Estimates from a network trained on simulations for known or invented materials:

| crystal | method | remark | work of adhesion Wad (at most 2γ_metal) [J/m2] |
|---|---|---|---|
| film of TiAl (101) on Ta-terminated ε-Fe2N-structured Ta2N (10−11) | ML-r2SCAN+rVV10 | this method failed a lab check | 3.9 |
| film of CuAu (101) on anti-CdI2-structured Nb2C (0001) | ML-r2SCAN+rVV10 | this method failed a lab check | 2.8 |
| film of Ni (001) on rock salt-structured SrO (110) | ML-r2SCAN+rVV10 | this method failed a lab check | 1.7 |
| Tl(0001) on BN(0001) (layered boron nitride structure) | ML-r2SCAN+rVV10 | this method failed a lab check | 0.33 |
| film of Cd (0001) on fluorite-structured ThO2 (110) | ML-r2SCAN+rVV10 | this method failed a lab check | 0.8 |
| film of RuAl (110) on orthorhombic perovskite-structured LaGaO3 (010) | ML-r2SCAN+rVV10 | this method failed a lab check | 2.3 |
| film of Na (110) on orthorhombic perovskite-structured CaTiO3 (001) | ML-r2SCAN+rVV10 | this method failed a lab check | 0.5 |
| film of Pb (111) on TaN-terminated ε-Fe2N-structured Ta2N (10−11) | ML-r2SCAN+rVV10 | this method failed a lab check | 0.9 |
| Pd(111) on ZrC(001) (rock salt structure) | ML-r2SCAN+rVV10 | this method failed a lab check | 3.2 |
| film of Fe (110) on rhombohedral MoB2-structured MoB2 (01−12) | ML-r2SCAN+rVV10 | this method failed a lab check | 4.2 |
| film of Cu3Au (111) on Sr-terminated cubic perovskite-structured SrMoO3 (001) | ML-r2SCAN+rVV10 | this method failed a lab check | 1.3 |
| film of Sc (0001) on Ta-terminated ε-Fe2N-structured Ta2N (0001) | ML-r2SCAN+rVV10 | this method failed a lab check | 3.0 |
| Na(110) on SiO2(001) (α-cristobalite structure) | ML-r2SCAN+rVV10 | this method failed a lab check | 0.6 |
| film of Cu (001) on shcherbinaite-structured V2O5 (001) | ML-r2SCAN+rVV10 | this method failed a lab check | 1.1 |
| Pt3Sn(111) on HfO2(−111) (baddeleyite structure) | ML-r2SCAN+rVV10 | this method failed a lab check | 1.0 |
| film of Re (0001) on monazite-structured LaPO4 (010) | ML-r2SCAN+rVV10 | this method failed a lab check | 0.8 |
| film of W (110) on rutile-structured SnO2 (110) | ML-r2SCAN+rVV10 | this method failed a lab check | 2.6 |
| Cu3Au(111) on ZrSiO4(101) (zircon structure) | ML-r2SCAN+rVV10 | this method failed a lab check | 1.0 |
| film of In (101) on baryte-structured BaSO4 (001) | ML-r2SCAN+rVV10 | this method failed a lab check | 0.34 |
| Ir(111) on MoO3(100) (molybdite structure) | ML-r2SCAN+rVV10 | this method failed a lab check | 0.7 |
| Tl(0001) on MoO2(010) (tugarinovite structure) | ML-r2SCAN+rVV10 | this method failed a lab check | 0.6 |
| film of Sn (100) on rutile-structured IrO2 (101) | ML-r2SCAN+rVV10 | this method failed a lab check | 1.2 |
| Zr(0001) on Ni2Si(100) (Co2Si structure) | ML-r2SCAN+rVV10 | this method failed a lab check | 4.0 |
| film of Pb (001) on anti-rutile-structured Ti2N (110) | ML-r2SCAN+rVV10 | this method failed a lab check | 1.0 |